Machine-learning estimates, not calculations

CuPd(110) on top of C54-structured TiSi2(111) by ML-r²SCAN+rVV10 (remark: this method has passed no lab check, and failed one on pairs that react) => work of separation 3.4 J/m²
Pa-3 PdAs2(100) on F-43m InAs(100) by ML-r²SCAN+rVV10 (remark: this method failed a lab check: work of separation) => work of separation 1.4 J/m²
Hf2Si(211) [I4/mcm]/Fe(110) [Im-3m] interface by ML-r²SCAN+rVV10 => work of separation 4.1 J/m²
PdHg(110) [P4/mmm]/Ti5Si3(10-11) [P63/mcm] interface by ML-r²SCAN+rVV10 => work of separation 2.9 J/m²